A fitted model's guesses for materials that may not exist:

InGe₂P₃Ir₁₂C₆ in Pc by ML-r²SCAN -> ε_2^inter(1.5 eV) 19.7
ScPd4As3 in P6222 by ML-r²SCAN -> ε_2^inter(1.5 eV) 22.5
CaNiIn in P6̄2m by ML-r²SCAN -> ε_2^inter(1.5 eV) 18.9
Hf2CrIr2ZnAl2 in P-4m2 by ML-r²SCAN -> ε_2^inter(1.5 eV) 19.1
HfMnGa₂Rh₂O₁₂ in P4₂nm by ML-r²SCAN+U -> ε_2^inter(1.5 eV) 3.80
IrSe2 in R-3m by ML-r²SCAN+rVV10 -> ε_2^inter(1.5 eV) 8.2
Y2CaPt7Pd2 in R-3m by ML-r²SCAN -> ε_2^inter(1.5 eV) 32.4
Nb₃Cu₂Ni₁₇Ge₈Rh in P31m by ML-r²SCAN -> ε_2^inter(1.5 eV) 28.8
BaGd₄Pd₅ in P4/mmm by ML-r²SCAN -> ε_2^inter(1.5 eV) 16.4
La₈InFe₂ in Immm by ML-r²SCAN -> ε_2^inter(1.5 eV) 32.9
La₂YPd₉ in P4/mmm by ML-r²SCAN -> ε_2^inter(1.5 eV) 4.07
GdZrGe in P4/nmm by ML-r²SCAN -> ε_2^inter(1.5 eV) 16.7
LaPtTiSn₂ in P4/nmm by ML-r²SCAN -> ε_2^inter(1.5 eV) 22.5
La6AuRh5 in I4mm by ML-r²SCAN -> ε_2^inter(1.5 eV) 24.1
La₂In₂Ge₃ in C2/m by ML-r²SCAN -> ε_2^inter(1.5 eV) 25.5
Ti₃Ta₃Pt₂ in Pmm2 by ML-r²SCAN -> ε_2^inter(1.5 eV) 46.1
Zr2Zn3Si30Ni2Ir34 in C2/m by ML-r²SCAN -> ε_2^inter(1.5 eV) 19.6
BaMg₂PtAu in I4mm by ML-r²SCAN -> ε_2^inter(1.5 eV) 19.6
Ca₆TaTe₂ in P6̄2m by ML-r²SCAN+rVV10 -> ε_2^inter(1.5 eV) 15.6
Ca₂Mo₃In in Cmmm by ML-r²SCAN -> ε_2^inter(1.5 eV) 24.1
HfLa₄Rh in C2/m by ML-r²SCAN -> ε_2^inter(1.5 eV) 29.4
NbZn2 in Fd-3m by ML-r²SCAN -> ε_2^inter(1.5 eV) 26.2
Pd₁₄AgSn in P4/mmm by ML-r²SCAN -> ε_2^inter(1.5 eV) 26.8
Ag3Rh2Pt in Cm by ML-r²SCAN -> ε_2^inter(1.5 eV) 33.5